Properties predicted by machine learning for possibly hypothetical materials:

compound & theory & remark & φ$_{Bn}$ [eV] \\
\hline
monolayer ZrSe2 on In(101) & ML-r2SCAN+rVV10 with HSE06 band edges & this method failed a lab check & 0.21 \\
monolayer antimonene on a Ru(11$\bar{2}$0) electrode & ML-r2SCAN+rVV10 with HSE06 band edges & this method failed a lab check & 1.01 \\